At the ML-DFT (r2SCAN) level, La2Mg3Y2 intermetallic [#12] (remark: probably metallic, and in good metals electrons carry most of the heat) shows a κ_ph,min of 0.465 W/mK.
At the ML-DFT (r2SCAN) level, Cu2HgSnSe4 [I-42m] (remark: probably metallic, and in good metals electrons carry most of the heat) shows a κ_ph,min of 0.484 W/mK.
At the ML-DFT (r2SCAN) level, Bi5CuMg5Pt2Tl3 [#139] (remark: probably metallic, and in good metals electrons carry most of the heat) shows a κ_ph,min of 0.351 W/mK.
According to ML-DFT (r2SCAN), Ba6AgHf intermetallic [#139] (remark: probably metallic, and in good metals electrons carry most of the heat) has a κ_ph,min of 0.201 W/mK.
According to ML-DFT (r2SCAN), Mg2PtGa2 intermetallic [#216] (remark: probably metallic, and in good metals electrons carry most of the heat) has a κ_ph,min of 0.662 W/mK.
At the ML-DFT (r2SCAN) level, CaZn3Te4 (calcium zinc telluride) [#8] shows a κ_ph,min of 0.367 W/mK.
According to ML-r2SCAN+rVV10, ClH9N2O2Si11 [#2] has a κ_ph,min of 0.85 W/mK.
At the ML-r2SCAN+rVV10 level, AsMgSbSrZn [#36] shows a κ_ph,min of 0.592 W/mK.